Estimated by a model fitted to DFT

According to surrogate HSE06, vacancy-assisted F on O sites (with V_O) with charge +1 in bixbyite Sc2O3 has a long-range migration barrier of 2.36 eV.
At the ML-r2SCAN level, W(i) carrying total charge +4 in HfO2 (monoclinic) shows a migration barrier of 2.69 eV.
According to surrogate r2SCAN, P atom at an interstitial site [+3] in ZnSe (zinc-blende) has a kinetic barrier to long-range diffusion of 1.09 eV.
At the ML-r2SCAN level, mobile interstitial S with charge +2 in LaAlO3 (R-3c) (rhombohedral) shows a migration barrier of 1.74 eV.